Output of a DFT surrogate for possibly hypothetical materials (not calculations)

Ge₂N₂F (110) in I4/mmm
functional: ML-r2SCAN
electron work function: 5.18 eV